monoclinic Zr₅Ti₁₀O₉ (C2/c) / ML-r2SCAN meta-GGA / width of the energy range where the principal components of Re ε differ in sign: 0.000 eV
AlTiSnN (P4mm) / ML-r2SCAN meta-GGA / width of the energy range where the principal components of Re ε differ in sign: 0.026 eV
orthorhombic Ti₅Ga₅PdPt₂ (Pmm2) / ML-r2SCAN meta-GGA / width of the energy range where the principal components of Re ε differ in sign: 0.000 eV
tetragonal Mg₄Pd₁₅Sb (P4/mmm) / ML-r2SCAN meta-GGA / width of the energy range where the principal components of Re ε differ in sign: 0.000 eV
tetragonal MgSc₂Rh₂ (P4/mbm) / ML-r2SCAN meta-GGA / width of the energy range where the principal components of Re ε differ in sign: 0.000 eV
tetragonal YPd₅Ga₂ (I4/mmm) / ML-r2SCAN meta-GGA / width of the energy range where the principal components of Re ε differ in sign: 0.000 eV
orthorhombic MgNiAl (Pnma) / ML-r2SCAN meta-GGA / width of the energy range where the principal components of Re ε differ in sign: 0.000 eV
Fe2Pd5Sb (Fmmm) / ML-r2SCAN meta-GGA / width of the energy range where the principal components of Re ε differ in sign: 0.000 eV
monoclinic Hf₈H₇Cl₄Pa₂O₂ (P2₁/m) / ML-r2SCAN+rVV10 / width of the energy range where the principal components of Re ε differ in sign: 0.007 eV
FeCa2Au4 (Immm) / ML-r2SCAN meta-GGA / width of the energy range where the principal components of Re ε differ in sign: 0.000 eV
tetragonal Mg₅CoZn₄ (P4/mmm) / ML-r2SCAN meta-GGA / width of the energy range where the principal components of Re ε differ in sign: 0.000 eV
tetragonal Nb₂VSc (P4/mmm) / ML-r2SCAN meta-GGA / width of the energy range where the principal components of Re ε differ in sign: 0.000 eV
orthorhombic ScNi₂Si (Pnma) / ML-r2SCAN meta-GGA / width of the energy range where the principal components of Re ε differ in sign: 0.000 eV
Y2CaRhV2Sn3 (Amm2) / ML-r2SCAN meta-GGA / width of the energy range where the principal components of Re ε differ in sign: 0.000 eV
monoclinic BeZrSe₂ (P2/m) / ML-r2SCAN meta-GGA / width of the energy range where the principal components of Re ε differ in sign: 0.005 eV
hexagonal Sc₃Rh₃GeAs₂ (P-62m) / ML-r2SCAN meta-GGA / width of the energy range where the principal components of Re ε differ in sign: 0.212 eV